Rough figures, taken from calculations and perturbed at random

According to approximate HSE06, B on Si's site next to O on C's site in 3C-SiC (F-43m) has a complex binding energy (isolated defects minus complex) for Fermi energy at mid-gap of 2.59 eV.
According to approximate HSE06, the gallium-silicon pair (Ga<sub>Al</sub>–Si<sub>Al</sub>) in alpha-Al<sub>2</sub>O<sub>3</sub> (R-3c) has a complex binding energy (isolated defects minus complex) for neutral pair from neutral constituents of 0.36 eV.
At the approximate HSE06 level, the scandium-vacancy pair (Sc<sub>Hf</sub>–V<sub>O</sub>) in ordered Hf<sub>0.5</sub>Zr<sub>0.5</sub>O<sub>2</sub> (Pc) (an ordered alloy) shows a complex binding energy (isolated defects minus complex) for Sc<sub>Hf</sub>′ + V<sub>O</sub><sup>×</sup> → (Sc<sub>Hf</sub>–V<sub>O</sub>)′ of 0 eV.
At the approximate HSE06 level, the iron-zirconium pair (Fe<sub>Ga</sub>–Zr<sub>Ga</sub>) in monoclinic Ga<sub>2</sub>O<sub>3</sub> shows a (0/+) donor level above the valence band of 3.07 eV.
According to approximate HSE06, Ga on Ge's site next to Ga on Ge's site in rutile GeO2 (P42/mnm) has an acceptor ionization energy (-/0) of 0.48 eV.
At the approximate HSE06 level, N on O's site next to interstitial Na in α-quartz SiO2 (P3221) shows a (0/+) donor level above the valence band of 3 eV.
According to approximate HSE06, In on Ge's site next to S on Ge's site in diamond-cubic Ge (Fd-3m) has a complex binding energy (isolated defects minus complex) for In<sub>Ge</sub>′ + S<sub>Ge</sub><sup>••</sup> → (In<sub>Ge</sub>–S<sub>Ge</sub>)<sup>•</sup> of 1.35 eV.
According to approximate HSE06, the sulfur-nitrogen pair (S<sub>Si</sub>–N<sub>i</sub>) in Si-I has a complex binding energy (isolated defects minus complex) for Fermi energy at mid-gap of 1.9 eV.